Machine-learning estimates for materials that may not exist

CdBe2Se3 in Fdd2, interstitial H (H_i)
functional: ML-r2SCAN, against HSE06's band edges
defect's deepest level, from the nearer band edge: 1.44 eV

Au2InSiTe2Se2 in C2
functional: ML-r2SCAN+rVV10 and r2SCAN
hole Frohlich coupling: 0.70

Co7As17 in C2/m
functional: ML-r²SCAN
cohesive energy: 3.65 eV/atom

Sc2Cr6Pt3Au in R-3
functional: ML-r²SCAN
permittivity at 633 nm (ε2): 20.3

VCo3 in P63/mmc
functional: ML-r²SCAN
largest atomic moment: 1.40 μB

Sr3CdS4 in Pca21
functional: ML-r2SCAN+rVV10 and r2SCAN
electron polaron binding: 52 meV

Hf2Sc8Zn5P5 in Pm
functional: ML-r²SCAN
Debye temperature: 434 K

β-MnB4O7
functional: ML-r²SCAN
highest longitudinal phonon frequency at gamma: 1339 cm-1

CuVAsO6 in P-31c
functional: ML-r2SCAN shifted to the HSE06 gap
direct absorption at 589 nm: 0.0 per μm

HfSn3F10 in Cmcm
functional: ML-r²SCAN
electron mass (along c): 1.11 m_e

HoIrSb in P21/m
functional: ML-r²SCAN
Debye temperature: 252 K

Tm3Se2Rh2 in C2/m
functional: ML-r2SCAN+rVV10
absorption of a small sphere in water (400 to 700 nm): 14.3 μm²/μm³